Approximate values: calculated results with some random noise added.

In the case of a Hf$_3$Al gate electrode on a-ZrO$_2$ (remark: a learned potential made the glass), the ideal work of separation with unrelaxed surfaces from approximate r²SCAN is 3.95 J m-2.
Next is Mg on Al's site next to O on N's site in wurtzite AlN (P63mc), where approximate HSE06 puts the binding energy (neutral pair from neutral constituents, positive means attraction) at about 5.15 eV.
For the phosphorus–titanium complex (P$_{C}$–Ti$_{Si}$) in 4H-SiC, the approximate r²SCAN lowest energy found relative to the nearest-neighbour configuration for defects 3.15 Å apart in charge state +1 is about 0.2 eV.
Note on 1L-LaOCl/1L-CH: conduction band offset (LaOCl relative to CH) with approximate r2SCAN+rVV10 with HSE06 band edges is -1.1 eV.
The ΔE$_{seg}$ (bulk Ge → interface) that approximate r²SCAN assigns to an interstitial Li atom at the Si$_{0.5}$Ge$_{0.5}$-on-Ge(001) interface (1.55×10¹⁴/cm²) (remark: the alloy is an ordered stand-in) is about 0.0 eV.
Note that the approximate HSE06 ΔE for solute transfer (bulk GaAs → bulk Al$_{0.5}$Ga$_{0.5}$As) for iron substituted for aluminum or gallium at the interface between Al$_{0.5}$Ga$_{0.5}$As and the GaAs(001) substrate (1.56×10¹⁴/cm²) is about 0.1 eV.
As for the oxygen–scandium complex (O$_{N}$–Sc$_{Ga}$) in GaN, the binding energy (neutral pair from neutral constituents, positive means attraction) with approximate HSE06 comes out at 0.3 eV.
If you need the binding energy (p-type limit, E$_F$ = E$_v$, positive means attraction) for the iron–indium complex (Fe$_{Ga}$–In$_{Ga}$) in GaN, approximate HSE06 gives about -0.45 eV.
Approximate HSE06 ΔE$_{seg}$ (bulk Ge → interface) for sulfur occupying the germanium site at the interface of GaAs grown on (001)-oriented germanium (1.55×10¹⁴/cm²): about -0.71 eV.
For the valence band offset (SnS relative to MoSi$_2$N$_4$) of 1L-MoSi$_2$N$_4$/1L-SnS (remark: this method failed a lab check: barrier for holes), approximate r2SCAN+rVV10 with HSE06 band edges yields about 0.96 eV.
For vacancy-assisted diffusion of substitutional silicon on tungsten sites in W, we find the approximate r²SCAN diffusion activation energy to be 5.3 eV.
The approximate r²SCAN number for the ΔE$_{seg}$ (bulk Ge → interface) of indium occupying the germanium site at the interface of GaAs grown on (110)-oriented germanium (1.46×10¹⁴/cm²) is about -0.12 eV.
Result for Cu migration by the vacancy mechanism in Nb (Im-3m, bcc, on Nb's site, paired with a vacancy of Nb), approximate r²SCAN level, energy of vacancy formation: 2.81 eV.
If you need the n-type barrier height for BaZrO$_3$ (100) (Pm-3m) with a RuB$_2$ (001) (Pmmn) overlayer (remark: this method failed a lab check: a barrier's change between two metals on one substrate), approximate r2SCAN+rVV10 with HSE06 band edges gives 1.64 eV.
For reference, the approximate r²SCAN E$_b$(sol–vac) (attraction positive) for Zn migration by the vacancy mechanism in Ir (Fm-3m, fcc, on Ir's site, paired with a vacancy of Ir) is 0.03 eV.
